# Neural-network predictions for possibly hypothetical materials

With ML-r2SCAN, we obtain for YPb2SbO6 in #12 an effective mass of a hole (m*h) of 1.3 mₑ.
Calculations on a (20-1)-oriented surface of Ga2Pd8Se in #12 with an ML model of the study of adsorption in HSE06 (starting from r2SCAN's structures) yield a hybrid-DFT (HSE06) adsorption energy for *H of -0.5 eV.